| Compound | Symmetry | Functional | First moment of the normalized phonon density of states [cm^-1] |
|---|---|---|---|
| Au3MoO7 | P212121 | ML-r²SCAN+U | 347 |
| Ba(OCN)2 | C2/c | ML-r²SCAN | 618 |
| VS3 | P-1 | ML-r²SCAN | 268 |
| TiW6Ru6 | P6/mmm | ML-r²SCAN | 164 |
| ordered P2Te1.5S1.5 | Cm | ML-r²SCAN+rVV10 | 196 |
| Cs4Mg3F10 | Cmce | ML-r²SCAN+U | 224 |
| PoNi3 | P1 | ML-r²SCAN | 144 |
| CdV2Te4S2 | R3m | ML-r²SCAN+rVV10 | 157 |
| Cu(AsH3)2Br | C2/c | ML-r²SCAN+rVV10 | 768 |
| CdZrO3 | Pnma | ML-r²SCAN | 301 |
| ZrGa6Co3RuRh | P-4m2 | ML-r²SCAN | 182 |
| Sr2NpZrO6 | C2/m | ML-r²SCAN | 283 |
| MgGa2Se4 | I-4 | ML-r²SCAN+rVV10 | 171 |
| K4MgAs2 | R-3m | ML-r²SCAN+rVV10 | 120 |
| BiIn4Te3 | I4/mmm | ML-r²SCAN | 77 |
| AlO(OH) | P2_1/m | ML-r²SCAN | 802 |
| NH4Nb(NH3)O(PO4) | P2_1 | ML-r²SCAN+U+rVV10 | 1044 |
| ordered Ti0.25Hf0.75Se2 | P1 | ML-r²SCAN | 146 |
| BaRh2S4 | P2_1 | ML-r²SCAN | 223 |
| Pm2S3 | Pnma | ML-r²SCAN | 182 |
| Sc3SbSe3 | I4132 | ML-r²SCAN+rVV10 | 157 |
| Ca4Bi2O | I4mm | ML-r²SCAN+rVV10 | 160 |
| Mn3Co4Ga | I4/mmm | ML-r²SCAN | 226 |
| RbLuMo2O8 | P-3m1 | ML-r²SCAN | 347 |
| LaCoNb3 | I4mm | ML-r²SCAN | 142 |
| Ca2LaWO6 | P21/c | ML-r²SCAN+U | 305 |
| Zr6Cu16Si7 | Fm-3m | ML-r²SCAN | 202 |
| Ruddlesden-Popper Sr3Fe2O7 | - | ML-r²SCAN+U | 285 |
| HgIn2Se4 | Pca21 | ML-r²SCAN+rVV10 | 125 |
| YCoSi2 | Cmcm | ML-r²SCAN | 233 |
| YSe | Fm-3m | ML-r²SCAN+rVV10 | 136 |
| Sr4In6O12Se | I-43m | ML-r²SCAN | 278 |